Formula & Space group & Theory & Formation energy [eV/atom] \\
\hline
monoclinic Si$_{29}$C$_{31}$ & Cm & ML-r2SCAN meta-GGA & -0.22 \\
tetragonal Nb$_4$RhIn$_3$ & P4/mmm & ML-revTPSS & -0.16 \\